ML-r²SCAN+U gives sodium cobalt phosphate (Pnma, orthorhombic) a mean phonon frequency of 435 cm-1. ML-r²SCAN+U gives MgSiF6 (R-3) a mean phonon frequency of 394 cm-1. ML-r²SCAN predicts that strontium tin zirconium selenide (Sr$_2$Sn$_2$ZrSe$_5$) (C2/m, monoclinic) has a mean phonon frequency of 111 cm-1. ML-r²SCAN gives BaNb2Zn3Sn4Rh (P-1) a mean phonon frequency of 132 cm-1. ML-r²SCAN+rVV10 gives vacancy-ordered double perovskite cesium hafnium chloride a mean phonon frequency of 137 cm-1. ML-r²SCAN predicts that manganese magnesium fluoride (Mn$_6$MgF$_{12}$) (R$\bar{3}$, rhombohedral) has a mean phonon frequency of 241 cm-1. ML-r²SCAN gives Ba2Ta15O32 (R-3) a mean phonon frequency of 347 cm-1. ML-r²SCAN predicts that MgZnSe2 (P3m1) has a mean phonon frequency of 171 cm-1. ML-r²SCAN predicts that KZn2(BO3)Br2 (P1, No. 1) has a mean phonon frequency of 340 cm-1. ML-r²SCAN gives Tc$_4$C$_3$Os (Pm$\bar{3}$m, cubic) a mean phonon frequency of 327 cm-1. ML-r²SCAN+U gives MgW$_2$GeO$_6$ (R3, rhombohedral) a mean phonon frequency of 370 cm-1. ML-r²SCAN gives nickel manganese sulfide (Ni$_2$MnS$_4$) (Imma, orthorhombic) a mean phonon frequency of 237 cm-1. ML-r²SCAN predicts that lutetium holmium oxide (Lu$_3$HoO$_3$) (C2/m, monoclinic) has a mean phonon frequency of 226 cm-1. ML-r²SCAN+rVV10 predicts that potassium thallium antimonide (K$_2$TlSb) (Fm$\bar{3}$m, cubic) has a mean phonon frequency of 77 cm-1. ML-r²SCAN gives zinc molybdenum oxide (Zn$_3$MoO$_6$) (Pa$\bar{3}$, cubic) a mean phonon frequency of 336 cm-1. ML-r²SCAN+U predicts that Co2InAlO6 (R3) has a mean phonon frequency of 433 cm-1. ML-r²SCAN gives SrSc$_6$Zn$_2$CdO$_{13}$ (R3m, rhombohedral) a mean phonon frequency of 339 cm-1. ML-r²SCAN+rVV10 gives rubidium iron selenide (RbFe$_2$Se$_3$) (Cmcm, orthorhombic) a mean phonon frequency of 146 cm-1. ML-r²SCAN gives rubidium triborate (C2/c, monoclinic) a mean phonon frequency of 631 cm-1. ML-r²SCAN predicts that CsSrPO4 (P61) has a mean phonon frequency of 384 cm-1. ML-r²SCAN gives sodium yttrium indium selenide (Na$_2$YInSe$_4$) (P2/c, monoclinic) a mean phonon frequency of 128 cm-1. ML-r²SCAN+rVV10 gives Ag2SnO2S (Cmc21) a mean phonon frequency of 231 cm-1. ML-r²SCAN gives Hg$_2$SiGeP$_4$ (I$\bar{4}$, tetragonal) a mean phonon frequency of 233 cm-1. ML-r²SCAN predicts that niobium vanadium gold oxide (NbVAuO$_4$) (Imm2, orthorhombic) has a mean phonon frequency of 342 cm-1. ML-r²SCAN+rVV10 gives thulium silver selenide (TmAgSe$_2$) (P2$_1$2$_1$2$_1$, orthorhombic) a mean phonon frequency of 112 cm-1. ML-r²SCAN predicts that KRbCl$_2$O$_8$ (Pnma, orthorhombic) has a mean phonon frequency of 445 cm-1. ML-r²SCAN+U predicts that RbCo$_3$(SeO$_4$)$_2$(OH)$_6$ (R$\bar{3}$m, rhombohedral) has a mean phonon frequency of 693 cm-1. ML-r²SCAN+U gives cobalt manganese fluoride (Co$_2$MnF$_5$) (C2/c, monoclinic) a mean phonon frequency of 251 cm-1. ML-r²SCAN predicts that cesium chromium oxide (Cs$_2$Cr$_2$O$_8$) (P2$_1$/c, monoclinic) has a mean phonon frequency of 361 cm-1. ML-r²SCAN predicts that Ag$_2$HgCSeS$_3$ (Cm, monoclinic) has a mean phonon frequency of 219 cm-1. ML-r²SCAN predicts that silver hexafluorogermanate (C2/m, monoclinic) has a mean phonon frequency of 259 cm-1. ML-r²SCAN+U predicts that NiGeF$_6$ (R$\bar{3}$, rhombohedral) has a mean phonon frequency of 330 cm-1.